The numbers that follow are not calculations or measurements: all are machine-learned estimates of what the specified method would give. Some random noise has been added.

Based on surrogate r2SCAN meta-GGA, the dopant segregation energy for an extra cobalt atom between lattice sites in the interfacial region of Re2P/Si (001) (remark: an idealized interface) is estimated at about -1.88 eV.
According to surrogate r2SCAN meta-GGA, the relaxed separation work (lower of the values for leaving the impurity on the film or on the substrate) for Hf (0001) in contact with anti-CdI2-type Ta2C (01-11) across an interface containing 11.5 sulfur atoms per square nanometre (remark: not checked against measurements) equals about 1.3 J/m^2.
Checked the surrogate r2SCAN meta-GGA work of separation (relaxed separated slabs minus the joined interface, per unit area, with the impurity on its preferred side) for the In (101)/TaN (110) (rock salt type) stack with boron at an areal density of 4.6 nm^-2 between the layers (remark: not checked against measurements) and got 1.4 J/m^2.
For the relaxed work of separation (cost per unit area of detaching the film, with the impurity on the more favourable face) of the interface between CuPd (110) and spinel-type ZnGa2O4 (001) containing 5.8 atoms of hydrogen per square nanometre (remark: not checked against measurements), surrogate r2SCAN meta-GGA yields 0.8 J/m^2.
Next is germanium substituting for Si located at the Si (001)/amorphous Sc0.8Y0.2O1.5 boundary (remark: an idealized interface; a learned potential made the glass), where surrogate r2SCAN meta-GGA puts the segregation energy (dopant energy at the best interface site minus that inside the semiconductor) at about -0.2 eV.
Going by surrogate r2SCAN+rVV10, the interfacial work of separation (both surfaces relaxed, impurity retained by the one that binds it more strongly) for Ag (001) on olivine-type BeAl2O4 (100) with sulfur at 0.83 monolayer coverage trapped beneath the film (remark: this method failed a lab check: a work of adhesion's change between two substrates) should be about 0.8 J/m^2.
If you need the sequential binding energy (energy with which the preformed neutral cluster holds one further neutral interstitial) for a complex of one vacancy and three Sn on adjoining lattice sites in Si after capturing one scandium atom in an interstitial position, surrogate HSE06 hybrid DFT gives about 1.6 eV.
Surrogate r2SCAN meta-GGA | one vanadium atom in an interstitial position at the interface between amorphous HfSiO4 and Si (001) (remark: an idealized interface; a learned potential made the glass) | dopant segregation energy | 0.0 eV
We report the surrogate HSE06 hybrid DFT binding energy of the complex (neutral pair from neutral constituents, energy cost of separating the pair) for a substitutional sulfur atom adjacent to vanadium in an interstitial position in Si as 0.9 eV.
For Zn (0001) on FeB-type HfSi (111) with 6.2 atoms of chlorine per square nanometre between them (remark: this method has passed no lab check, and failed one on pairs that react), we find the surrogate r2SCAN+rVV10 relaxed film-substrate work of separation to be 0.57 J/m^2.
For the work of separation for the Cr (110)/α-MoB-type WB (112) junction incorporating fluorine at a coverage of 0.33 ML (remark: not checked against measurements), the surrogate r2SCAN meta-GGA value is about 2.0 J/m^2.
Result for an overlayer of Au (001) on SiO2 (101) (α-cristobalite type) with 7.3 atoms of boron per square nanometre at the buried interface (remark: this method failed a lab check: a work of adhesion's change between two substrates), surrogate r2SCAN+rVV10 level, relaxed work of adhesion: about 0.4 J/m^2.
Using surrogate r2SCAN meta-GGA, we find that the relaxed separation work (lower of the values for leaving the impurity on the film or on the substrate) for the Ca (001)/Ga2O3 (100) (β-gallia type) interface with 10.2 atoms/nm² of nitrogen (remark: not checked against measurements) is about 1.2 J/m^2.
As for ZrO2 (111) (baddeleyite type) coated with AgMg (110), with boron at a dose of 7.4e14 cm^-2 at the boundary (remark: this method failed a lab check: a work of adhesion's change between two substrates), the interfacial work of separation with surrogate r2SCAN+rVV10 comes out at 1.0 J/m^2.
The pairing energy (> 0 is attractive) for neutral defects that surrogate HSE06 hybrid DFT assigns to a vacancy of N next to Sr on Si's site in beta-Si3N4 (P63/m) is 7.02 eV.
For the association energy (neutral pair from neutral constituents, positive = bound) of Cr in an interstitial position neighboring Zr in an interstitial position in diamond-cubic Ge (Fd-3m, #227), surrogate HSE06 hybrid DFT yields 1.7 eV.
For a system consisting of paratellurite-type TeO2 (101) covered first with oxygen at an areal density of 3.5 nm^-2 and then with Cu (111) (remark: this method failed a lab check: a work of adhesion's change between two substrates), the surrogate r2SCAN+rVV10 work of separation (relaxed, with the impurity staying on whichever surface gives the lower energy) is 0.7 J/m^2.
